Estimated by a model fitted to DFT

wurtzite GaN [P63mc], P on Ga's site next to interstitial Be | surrogate hybrid DFT (HSE06) (remark: shallow levels aren't counted) | trap level Et − Ev (2+/4+) 1.59 eV
2H-MoS2 [P63/mmc], Re on Mo's site next to interstitial Cl | estimated hybrid DFT (HSE06) | Eb (isolated defects minus complex) for neutral defects 0.66 eV
ordered Hf0.5Zr0.5O2 [Pc], complex formed by a Hf vacancy defect and a substitutional Ge impurity at the Hf site (Vac_{Hf}–Ge_{Hf}), an ordered alloy | estimated hybrid DFT (HSE06) (remark: shallow levels aren't counted) | trap level Et − Ev (4−/2−) 1.92 eV
h-boron nitride [P6_3/mmc], complex formed by a substitutional W impurity at the B site and a substitutional P impurity at the B site (W_{B}–P_{B}) | ML-estimated hybrid DFT (HSE06) | Eb (isolated defects minus complex) for (P_{B}–W_{B}) (q = -1) formed from P_{B} (q = 0) + W_{B} (q = -1) 1.63 eV
CuAu-I ordered InGaAs2 [P-4m2], F on As's site next to La on In's site, an ordered alloy | estimated hybrid DFT (HSE06) | Eb (isolated defects minus complex) for (F_{As}–La_{In}) (q = +1) formed from F_{As} (q = +1) + La_{In} (q = 0) 0.89 eV
rutile germanium(IV) oxide, complex formed by a substitutional Zr impurity at the Ge site and a substitutional W impurity at the Ge site (Zr_{Ge}–W_{Ge}) | ML-estimated hybrid DFT (HSE06) | Eb (isolated defects minus complex) for (W_{Ge}–Zr_{Ge}) (q = 0) formed from W_{Ge} (q = 0) + Zr_{Ge} (q = 0) 0.25 eV
β-trisilicon tetranitride [P6_3/m], complex formed by Li at an interstitial site and a substitutional Te impurity at the N site (Li_{i}–Te_{N}) | surrogate hybrid DFT (HSE06) | Eb (isolated defects minus complex) for (Te_{N}–Li_{i}) (q = 0) formed from Te_{N} (q = -1) + Li_{i} (q = +1) 1.91 eV
cubic gallium monophosphide, complex formed by H at an interstitial site and interstitial Ga (H_{i}–Ga_{i}) | surrogate hybrid DFT (HSE06) | Eb (isolated defects minus complex) for neutral defects 2.8 eV
hafnium(IV) oxide [Pca2_1], complex formed by interstitial O and a substitutional Lu impurity at the Hf site (O_{i}–Lu_{Hf}) | ML-hybrid DFT (HSE06) | Eb (isolated defects minus complex) for (Lu_{Hf}–O_{i}) (q = -3) formed from Lu_{Hf} (q = -1) + O_{i} (q = -2) 0.07 eV
α-quartz silicon(IV) oxide, complex formed by Li at an interstitial site and H at an interstitial site (Li_{i}–H_{i}) | ML-estimated hybrid DFT (HSE06) | Eb (isolated defects minus complex) for (H_{i}–Li_{i}) (q = 0) formed from H_{i} (q = -1) + Li_{i} (q = +1) 1.91 eV
monoclinic zirconium(IV) oxide, complex formed by a substitutional Ti impurity at the Zr site and a substitutional Ta impurity at the Zr site (Ti_{Zr}–Ta_{Zr}) | ML-predicted hybrid DFT (HSE06) (remark: shallow levels aren't counted) | trap depth Ec − Et (0/1+) 1.7 eV
ZrSiO4 [I41/amd], vacancy of Zr next to interstitial Fe | estimated hybrid DFT (HSE06) | Eb (isolated defects minus complex) for (Vac_{Zr}–Fe_{i}) (q = -1) formed from Vac_{Zr} (q = -3) + Fe_{i} (q = +2) 5.32 eV